# Machine-learning estimates for real and hypothetical materials

Formula & Functional & n-type SBH [eV] \\
\hline
Pd(111)/rock salt-type NaCl(110) & ML-r²SCAN+rVV10 with HSE06 band edges & 3.08 \\